Formula & Symmetry & Theory & Result \\
\hline
Ca$_{2}$Ta$_{2}$O$_{7}$ (calcium pyrotantalate) & Cmcm, No. 63 & ML-DFT-HSE06 & predicted band gap 4.51 eV \\
MgSi$_{2}$B$_{12}$ & Pnma, No. 62 & ML-DFT-r2SCAN & mean lattice thermal conductivity with one isotope of each element at 300 K by the Boltzmann equation in r2SCAN 25.5 W/(m K) \\